{"compound": "NdTmS3", "space_group": "P2_1/m, monoclinic", "method": "ML-r2SCAN", "hole mass [m0]": 0.7}
{"compound": "ZrP2S8", "space_group": "C2/m, monoclinic", "method": "ML-r2SCAN+rVV10", "hole mass [m0]": 1.7}
{"compound": "Gd2Ho3Al3O12", "space_group": "Cm, monoclinic", "method": "ML-r2SCAN", "hole mass [m0]": 4}
{"compound": "Te10H11ClO2", "space_group": "P2_1, monoclinic", "method": "ML-r2SCAN+rVV10", "hole mass [m0]": 1.5}
{"compound": "La2CaHfO6", "space_group": "P2_1/c, monoclinic", "method": "ML-r2SCAN", "hole mass [m0]": 3}
{"compound": "Li6Nb2BiH10F5", "space_group": "Pnma, orthorhombic", "method": "ML-r2SCAN", "hole mass [m0]": 1.8}
{"compound": "Sc2VO4(AsO4)", "space_group": "C2/c", "method": "ML-r2SCAN", "hole mass [m0]": 4}
{"compound": "Cu2InGaSeS3", "space_group": "P1", "method": "ML-HSE06 with spin-orbit coupling where it matters, averaged at 300 K, over all directions", "average effective mass of holes with the HSE06 hybrid functional [m0]": 0.8}
{"compound": "Cr8FeCo2Ag3SeS16", "space_group": "R-3m, rhombohedral", "method": "ML-r2SCAN", "hole mass [m0]": 2.2}
{"compound": "LiMo3O4(PO4)3", "space_group": "P-1, triclinic", "method": "ML-r2SCAN+U", "hole mass [m0]": 7}
{"compound": "RbOsBr6", "space_group": "R-3m", "method": "ML-r2SCAN+rVV10", "hole mass [m0]": 1.7}
{"compound": "PaVI6", "space_group": "C2/m, monoclinic", "method": "ML-r2SCAN+U+rVV10", "hole mass [m0]": 18}